Approximate values: calculated results with some random noise added.

The predicted migration barrier along [0 0 1] for diffusion of interstitial B in α-quartz germanium(IV) oxide (charge state +3) (remark: r2SCAN's barrier changed by +0.32 eV from the smaller supercell to the larger, so it may not be converged in the cell's size), using approximate DFT-r2SCAN, is 0.81 eV.
Here the valence-band offset (In0.625Ga0.375As0.6875Sb0.3125 minus AlSb) for In0.625Ga0.375As0.6875Sb0.3125/AlSb on InAs(001) is given by approximate HSE06 + spin-orbit coupling as 0.0 eV.
For the lowest energy found at a separation of 4.98 Å relative to the nearest-neighbor pair (charge state 0) for the complex formed by F replacing O and Lu replacing Hf (F_O–Lu_Hf) in m-hafnium(IV) oxide, the approximate DFT-r2SCAN value is about 0.3 eV.
Here the ΔG_seg at grain boundaries for Ni-doped Ru at 700 K is given by approximate DFT-r2SCAN as about 0.14 eV.
Property: (-/2-) level relative to the valence band maximum; system: C on N's site next to Mg on Si's site in beta-Si3N4 (P63/m) (remark: C_N–Mg_Si can rearrange into a lower defect); approximate PBE0 value: 2.68 eV.
Our approximate DFT-r2SCAN estimate of the energy barrier for three-dimensional migration for He migration by the interstitial mechanism in ZrN (Fm-3m, rock-salt) is about 1.20 eV.
